ML-DFT (r2SCAN) gives a neutral O vacancy in Sr2Al2W3SiO16 (P1) (O-rich) a defect formation energy of 4.98 eV.
ML-r2SCAN+rVV10 gives a neutral Mg vacancy in Mg8Hg3ReS12 (P1) (Mg-rich) a defect formation energy of 3.45 eV.
ML-DFT (r2SCAN) gives a neutral Ba vacancy in Ba7SrHf8O24 (I4mm) (Ba-rich) a defect formation energy of 9.28 eV.
ML-DFT (r2SCAN) predicts that a neutral missing Ag atom (VAg) in SrCa2In8Ga4Ag4 (P63/mmc, #194) (Ag-rich) has a defect formation energy of 0.31 eV.
ML-DFT (r2SCAN) predicts that a neutral missing vanadium atom (Va_V) in GaVS4 (gallium vanadium sulfide) (I41/amd, #141) (V-rich) has a defect formation energy of 5.38 eV.
ML-DFT (r2SCAN) predicts that a neutral missing O atom (Va_O) in Mg2V3Ni8Pd3O24 (P4mm, #99) (O-rich) has a defect formation energy of 1.34 eV.
ML-DFT (r2SCAN) gives a neutral missing vanadium atom (Va_V) in Ag3VS4 (silver vanadium sulfide) (P-43m, #215) (V-rich) a defect formation energy of 5.89 eV.
ML-DFT (r2SCAN) gives a neutral missing N atom (VN) in NaZr6Nb2PtN9 (I-4m2, #119) (N-rich) a defect formation energy of 1.26 eV.
ML-DFT (r2SCAN) gives a neutral missing Ba atom (VBa) in Ba8Sb10O27 (R-3, #148) (Ba-rich) a defect formation energy of 6.44 eV.
ML-DFT (r2SCAN) gives a neutral missing F atom (VF) in ZnCuF4 (zinc copper fluoride) (I4/mcm, #140) (F-rich) a defect formation energy of 4.04 eV.
ML-DFT (r2SCAN) predicts that a neutral missing O atom (VO) in SnIr2O7 (tin iridium oxide) (Cmc21, #36) (O-rich) has a defect formation energy of 1.96 eV.
ML-DFT (r2SCAN) gives a neutral missing Se atom (VSe) in Ca5Al2Si3Se14 (P1, #1) (Se-rich) a defect formation energy of 2.13 eV.
ML-DFT (r2SCAN) predicts that a neutral Co vacancy in Ga3Co2NiBi3Rh (P-6m2) (Co-rich) has a defect formation energy of -0.15 eV.
ML-DFT (r2SCAN) predicts that a neutral missing N atom (VN) in Nb3GeN6 (P2/m, #10) (N-rich) has a defect formation energy of 0.18 eV.
ML-DFT (r2SCAN) gives a neutral missing N atom (VN) in Sc9ThN10 (scandium thorium nitride) (P4/m, #83) (N-rich) a defect formation energy of 3.77 eV.
ML-DFT (r2SCAN) predicts that a neutral missing Ti atom (VTi) in Ti2Rb2O5 (titanium rubidium oxide) (C2/m, #12) (Ti-rich) has a defect formation energy of 13.10 eV.
ML-DFT (r2SCAN) predicts that a neutral missing O atom (VO) in Am3CuSi3N2O8 (P21, #4) (O-rich) has a defect formation energy of 5.07 eV.
ML-DFT (r2SCAN) predicts that a neutral Nb vacancy in ThNbB4 (Pn-3) (Nb-rich) has a defect formation energy of 3.94 eV.
ML-DFT (r2SCAN) gives a neutral missing Ir atom (VIr) in intermetallic IrIn2 (Fddd, #70) (Ir-rich) a defect formation energy of 0.69 eV.
ML-DFT (r2SCAN) gives a neutral missing Se atom (VSe) in Ac4O4Se3 (Amm2, #38) (Se-rich) a defect formation energy of 1.29 eV.
ML-DFT (r2SCAN) predicts that a neutral missing O atom (VO) in K6Na4Ta2Os2O17 (P-1, #2) (O-rich) has a defect formation energy of 1.66 eV.
ML-DFT (r2SCAN) predicts that a neutral missing Sn atom (VSn) in intermetallic AuSn4 (Ccce, #68) (Sn-rich) has a defect formation energy of 0.29 eV.
ML-DFT (r2SCAN) predicts that a neutral missing S atom (VS) in K2Ra3HgAs2S2 (P-3m1, #164) (S-rich) has a defect formation energy of 4.81 eV.
ML-DFT (r2SCAN) predicts that a neutral missing Pd atom (VPd) in intermetallic PdPtBi4 (P4/mmm, #123) (Pd-rich) has a defect formation energy of 0.95 eV.